Estimates from a network trained on simulations for known or invented materials.

Calculations on an AuCu3/InAlAs2(110) Schottky junction with ML-r²SCAN yield an interfacial energy σ of 0.84 J/m^2.
Calculations on a TaS3(10-1) (P2_1/m)/SrTe(100) (Fm-3m) Schottky contact with ML-r2SCAN+rVV10 with HSE06 band edges (remark: this method failed a lab check) yield an electron injection barrier of 2.03 eV.
With ML-r²SCAN, we obtain for the (110) surface of Ti2CuNi3Pd12 (Pmmn) an E_surf of 1.79 J/m^2.
With ML-HSE06 + SOC, we obtain for the Cd0.25Mg0.75Te/Zn0.0625Mg0.9375Te interface, strained to Hg0.3125Cd0.6875Te (001) (remark: this method failed a lab check) a valence band offset (first layer relative to the second layer) of 0.11 eV.
Calculations on an amorphous SiO2/HfO2 stack with an oxide layer whose cations are 75% actinium and 25% tantalum with ML-r²SCAN (remark: a learned potential made the glass; this method failed a lab check; the HfO2 is largely crystalline) yield a ΔV_th of -0.496 V.
Calculations on CuZnGe2O6 (C2/c) with ML-r²SCAN yield an electron band mass of 8.6 m_0.
With ML-r2SCAN+rVV10, we obtain for the Os(0001)/monolayer PbI2 junction a work of separation without relaxation of 0.61 J/m^2.
With ML-r²SCAN, we obtain for a Ti3Rh5/SiGe(110) Schottky junction an interfacial energy σ of 0.13 J/m^2.
With ML-HSE, we obtain for a nitrogen dopant on a tellurium site in BiSiTe3 (R-3, no. 148) (remark: further charges may be stable) a (0/-) acceptor level above the valence band of 0.00 eV.
With ML-HSE06 + SOC, we obtain for In0.125Ga0.875Sb/In0.3125Al0.6875As0.375Sb0.625 on GaSb(001) (remark: this method failed a lab check) a conduction band offset (second layer relative to the first layer) of 0.33 eV.
Calculations on Rh6SrGa (P4/mmm, no. 123) with ML-r²SCAN yield an estimated band gap E_g of 0.00 eV.
Calculations on SrCoRuO6 (P312, no. 149) with ML-HSE yield a static relative permittivity of 16.5.
Calculations on Cs3Al2Ge2Sb3Te8 (Amm2) with ML-r2SCAN+rVV10 yield an electron band mass of 0.35 m_0.
Calculations on CuInO2 (I-42d, no. 122) with ML-HSE06+D3 (remark: without LO-TO splitting) yield a highest-frequency Γ mode without LO–TO splitting of 581 1/cm.
Calculations on the (110) surface of In4SnSb2Se (I-42m) (from the bulk band edges) with ML-r2SCAN+rVV10 yield an E_vac − E_VBM of 4.80 eV.
With ML-r²SCAN, we obtain for Ca12La8Mg5Cu15 (P4/mmm, no. 123) a formation energy per atom of -0.08 eV atom⁻¹.
With ML-r²SCAN, we obtain for the (1 1 1) surface of Gd3YO6 (Ia-3, no. 206) (from the bulk band edges) an E_vac − E_VBM of 5.85 eV.
With ML-r2SCAN+rVV10, we obtain for the (10-14) surface of KGdSe2 (R-3m, no. 166) (from the bulk band edges) an E_vac − E_VBM of 4.98 eV.
Calculations on Ca(111) on ZnO(11−20) (wurtzite structure) with ML-r2SCAN+rVV10 with HSE06 band edges yield an electron injection barrier of -0.34 eV.
With ML-r2SCAN with HSE06 band edges, we obtain for As vacancy in NaZnAs (P4/nmm) (remark: further charges may be stable) a (+/0) donor level above the valence band of 0.91 eV.
Calculations on the (1 1 0) surface of Y3Gd2Ga3O12 (Ia-3d, no. 230) with ML-r²SCAN yield an E_surf of 1.77 J/m^2.
Calculations on LaNi4Ga6 (P-6m2, no. 187) with ML-r²SCAN yield a B_0 of 125 GPa.
With ML-HSE, we obtain for LiYSi (P63mc) an estimated band gap E_g of 0.00 eV.
Calculations on C22H22Cl2S2 (P-1, no. 2) with ML-r2SCAN+rVV10 yield an electron band mass of 4.6 m_0.